NaCl-type NaH
functional: ML-r2SCAN and r2SCAN+rVV10
static εr: 7

rock-salt TbTe(100)/tetragonal SrHBr(001)
functional: ML-r2SCAN+rVV10 with HSE06 band edges
remark: this method failed a lab check; 4f levels left out
ΦBn: 0.8 eV

CoPdIr4 (P4/mmm)
functional: ML-r2SCAN
predicted VBM–CBM gap: 0.0 eV

amorphous Ga-Zr-O (cation ratio Ga:Zr = 81:19)
functional: ML-r2SCAN+rVV10
remark: a learned potential made the glass
ΔEf: -2.3 eV/atom

P4NiGe (C2/c)
functional: ML-r2SCAN
predicted VBM–CBM gap: 0.0 eV

SrLaMoTcO6 (P21), (102) surface, from the bulk band edges
functional: ML-r2SCAN+U
VBM depth below vacuum: 4.0 eV

VMgY2O6 (P2_1/c, #14)
functional: ML-r2SCAN+U
average electron effective mass: 6 mₑ

ZnAu2MgBa (I-4m2, #119)
functional: ML-r2SCAN
ΔHf: -0.6 eV/atom

tetragonal Sr4P2O(001) with a cubic Cu3VS4(110) overlayer, fit 2
functional: ML-r2SCAN+rVV10 with HSE06 band edges
valence band offset ΔEv (positive if lower in Sr4P2O): -0.9 eV

rhombohedral RbYS2(10-14)/trigonal BaSb2O6(10-11)
functional: ML-r2SCAN+rVV10
remark: this method failed a lab check
work of separation: 1.0 J/m^2

NbS2 contact to PdS2 monolayer
functional: ML-r2SCAN+rVV10
ideal work of separation (unrelaxed): 0.3 J/m^2

Al2InAs3 (Cc, #9), indium-site chromium (Cr_In), in the growth that favours it most
functional: ML-r2SCAN+rVV10 with HSE06 band edges
remark: further charges may be stable
energy of defect formation with the Fermi level at the gap centre: 1.4 eV